formula & method & remark & DC dielectric constant \\
\hline
amorphous Se₅₃S₂₈Ge₁₉ & ML-DFT (r2SCAN) & a learned potential made the glass & 6.67 \\
amorphous Al88Mg12 oxide & ML-DFT (r2SCAN) & a learned potential made the glass & 8.6 \\
amorphous Fe74Al15Nb11 oxide & ML-DFT (r2SCAN) & a learned potential made the glass & 15.6 \\
amorphous GeO₂-HfO₂-ZnO (molar ratio 45:33:22) & ML-DFT (r2SCAN) & a learned potential made the glass & 12.3 \\
amorphous C75P25 oxide & ML-DFT (r2SCAN) & a learned potential made the glass & 5.10 \\
amorphous Ge10Te46Se44 & ML-DFT (r2SCAN) & a learned potential made the glass & 19.8 \\
amorphous Hf77La17Ni6 oxide & ML-DFT (r2SCAN) & a learned potential made the glass & 20.3 \\
amorphous Nb72Ta23Ca5 oxide & ML-DFT (r2SCAN) & a learned potential made the glass & 22.3 \\
amorphous TiO₂-Ta₂O₅-Al₂O₃ (molar ratio 67.5:20.5:11.9) & ML-DFT (r2SCAN) & a learned potential made the glass & 20.6 \\
amorphous In₅₉Si₄₁ & ML-DFT (r2SCAN) & a learned potential made the glass & 23.0 \\
amorphous ZrO₂-Al₂O₃-Ta₂O₅ (molar ratio 75.8:18:6.2) & ML-DFT (r2SCAN) & a learned potential made the glass & 19.2 \\
amorphous Ta₀.₆₂Si₀.₃₈O₁.₂₃N₀.₇₂ & ML-DFT (r2SCAN) & a learned potential made the glass & 15.0 \\
amorphous ZnO-In₂O₃-Al₂O₃ (molar ratio 79.5:10.2:10.2) & ML-DFT (r2SCAN) & a learned potential made the glass & 12.3 \\
Si0.85Zr0.15OxNy glass (N/(N+O) = 0.41) & ML-DFT (r2SCAN) & a learned potential made the glass & 7.7 \\
amorphous Sb36As8Se56 & ML-DFT (r2SCAN) & a learned potential made the glass & 25.8 \\
amorphous S₃₅Se₃₂Ge₂₆As₇ & ML-DFT (r2SCAN) & a learned potential made the glass & 7.08 \\
amorphous C72Ca28 oxynitride with 58% N & ML-DFT (r2SCAN) & a learned potential made the glass & 9.6 \\
amorphous Ga₂O₃/In₂O₃-doped SnO₂ (11.5 mol% Ga₂O₃ and 3.4 mol% In₂O₃) & ML-DFT (r2SCAN) & a learned potential made the glass & 14.2 \\
amorphous S₅₁Sn₃₆La₁₃ & ML-DFT (r2SCAN) & a learned potential made the glass & 26.9 \\
amorphous Nb68La29Ag3 oxide & ML-DFT (r2SCAN) & a learned potential made the glass & 23.1 \\
amorphous HfO₂-TiO₂-Ta₂O₅-La₂O₃ (molar ratio 37.5:37.5:12.5:12.5) & ML-DFT (r2SCAN) & a learned potential made the glass & 22.4 \\
amorphous S₄₂Ag₃₄Se₁₂Te₁₂ & ML-DFT (r2SCAN) & a learned potential made the glass & 20.0 \\
amorphous Ge43Si16Te41 & ML-DFT (r2SCAN) & a learned potential made the glass & 21.1 \\
amorphous C₃₁H₄₈Si₂₁ (density 2.080 g/cm³) & ML-DFT (r2SCAN) & a learned potential made the glass & 5.93 \\
amorphous Se₄₃Sb₂₇As₁₇Si₁₃ & ML-DFT (r2SCAN) & a learned potential made the glass & 15.4 \\
amorphous SiO₂-La₂O₃-ZrO₂ (molar ratio 66.3:20.5:13.3) & ML-DFT (r2SCAN) & a learned potential made the glass & 12.1 \\
amorphous In₂O₃-ZnO-SnO₂-WO₃ (molar ratio 29.9:50.6:11.7:7.8) & ML-DFT (r2SCAN) & a learned potential made the glass & 16.0 \\
amorphous SnO₂-WO₃-Y₂O₃ (molar ratio 83.2:11.6:5.3) & ML-DFT (r2SCAN) & a learned potential made the glass & 15.0 \\
amorphous Si₀.₇₅Y₀.₂₅O₀.₃₇N & ML-DFT (r2SCAN) & a learned potential made the glass & 11.4 \\
amorphous Te₅₆As₂₅Se₁₉ & ML-DFT (r2SCAN) & a learned potential made the glass & 24.8 \\
amorphous Te₄₄As₃₈Ge₁₈ & ML-DFT (r2SCAN) & a learned potential made the glass & 20.6 \\
amorphous In₂O₃-SiO₂-SnO₂ (molar ratio 28.2:44.9:26.9) & ML-DFT (r2SCAN) & a learned potential made the glass & 11.0 \\